Estimates for ideal, clean interfaces

compound; method; remark; work of separation [J/m²]
Ag (110)/cubic CdSe (111)A stack; ML-r2SCAN+rVV10; this method failed a lab check: work of separation; 0.97
P-3m1 Co2AlSi2(0001) on Pm-3m YbIn(111); ML-r2SCAN+rVV10; -; 2.48
Pt (111)/BiSe2 (100) stack; ML-r2SCAN+rVV10; this method failed a lab check: work of separation; 2.32
K3OI (100)/triclinic HfZrO4 (001) [baddeleyite (001)] stack; ML-r2SCAN+rVV10; -; 2.07
Fm-3m Ca(111) on F-43m BeS(100); ML-r2SCAN+rVV10; this method failed a lab check: work of separation; 1.37
Os (10-10)/ScTe (10-10) stack; ML-r2SCAN+rVV10; -; 2.1
P63/mcm Nb5N6(10-10) on Fm-3m Yb(100); ML-r2SCAN+rVV10; -; 3.01
AuSn4 (001)/FeNi (101) stack; ML-r2SCAN+rVV10; -; 2.36
TaGe2 (10-11)/LuPd (110) stack; ML-r2SCAN+rVV10; -; 2.84
B13C2 (0001)/CaS (100) stack; ML-r2SCAN+rVV10; this method failed a lab check: work of separation; 0.93
P-3m1 Nd2O2S(0001) on P63mc InN(0001)A; ML-r2SCAN+rVV10; -; 1.79
P-4m2 Ga2AsP(001) [zincblende (100)] on Fm-3m LaN(100); ML-r2SCAN+rVV10; -; 1.82
VNi3 (001)/GaGeTe (0001) stack; ML-r2SCAN+rVV10; this method failed a lab check: work of separation; 1.31
GeSe (001)/hexagonal BN (0001) stack; ML-r2SCAN+rVV10; -; 0.19
KLuS2 (0001)/Cu2CdSiSe4 (010) stack; ML-r2SCAN+rVV10; -; 0.38
P63/mcm Zr5Al3C(10-10) on Fd-3m Ge(110); ML-r2SCAN+rVV10; this method failed a lab check: work of separation; 2.63
ferroelectric orthorhombic HfO2 (100)/RbI (110) stack; ML-r2SCAN+rVV10; -; 0.43
Fd-3m ZrMo2(100) on P63/mmc Tc(10-11); ML-r2SCAN+rVV10; -; 5.32
Al4C3 (0001)/BaZnO2 (0001) stack; ML-r2SCAN+rVV10; -; 1.23
Ta(110) on MgTiO3(10−14) (ilmenite structure); ML-r2SCAN+rVV10; this method failed a lab check: a work of adhesion's change between two substrates; 1.98
MgI2 (0001)/BaWO4 (101) stack; ML-r2SCAN+rVV10; -; 0.23
I-4 Zr3Te(100) on I4/mcm Ta2B(001); ML-r2SCAN+rVV10; -; 3.54
ScGe2 (010)/RbLuO2 (0001) stack; ML-r2SCAN+rVV10; this method failed a lab check: work of separation; 0.54
C2/m As2Te3(201) on I4/mmm SrO2(001); ML-r2SCAN+rVV10; -; 0.22
CoSi2 (110)/Pb (111) stack; ML-r2SCAN+rVV10; -; 1.8
PtS (101)/ferroelectric orthorhombic ZrO2 (100) stack; ML-r2SCAN+rVV10; -; 1.04
NbSe3 (001)/PdCoO2 (01-15) stack; ML-r2SCAN+rVV10; -; 1.46
V3Si (110)/BaNbO3 (110) stack; ML-r2SCAN+rVV10; -; 2.68
BaNb4O6 (001)/TaIr3 (110) stack; ML-r2SCAN+rVV10; -; 2.03
Pbcn Mo2C(010) on P6222 TaGe2(10-10); ML-r2SCAN+rVV10; -; 4.03
BaTiF6 (10-10)/Sc4C3 (100) stack; ML-r2SCAN+rVV10; -; 1.55
MgBe2N2 (0001)/GaGeTe (0001) stack; ML-r2SCAN+rVV10; -; 0.28